Crystal & Space group & Method & Remark & Result \\
\hline
PtIn2 on β-Ga2O3(100) & - & ML-r²SCAN with HSE06 band edges & this method failed a lab check & n-SBH 0.5 eV \\
Y2PtAg10 & I4/mmm & ML-r²SCAN & - & heat of formation -0.2 eV per atom \\
hexagonal ZnTi4N2S & P-6m2 & ML-r²SCAN & - & heat of formation -1.4 eV per atom \\
Zr2Ti5N3 & I-42m & ML-r²SCAN, from the Fermi surface & - & average unscreened plasma frequency 2.6 eV \\
TaNi2(110) contact on Mg3BN3(10-12) & - & ML-r²SCAN+rVV10 with HSE06 band edges & this method failed a lab check & n-SBH 0.7 eV \\
amorphous Ti42Zr29Al15Ta14 oxide & - & ML-r²SCAN & a learned potential made the glass & static relative permittivity ε_r 22 \\
Mg5TeSe4 & I-4 & ML-r²SCAN+rVV10, quasi-harmonic to first order & - & α_V/3 at room temperature (r2SCAN) 5 ppm/°C \\
cubic Cs2BaMgH6 (211) & Fm-3m & ML-r²SCAN & - & surface energy γ 0.3 J/m2 \\